Predictions of a model fitted to DFT for known or invented materials (not simulated directly):

When LaUO2(AgO4)·4H2O in P4/n, no. 85 is calculated with ML-r2SCAN+rVV10, the effective mass of holes is 11.5 m_e. When Nb5Se8(11-1) in C2/m, no. 12 is calculated with ML-RPBE, the Ead of O using RPBE is 0.09 eV.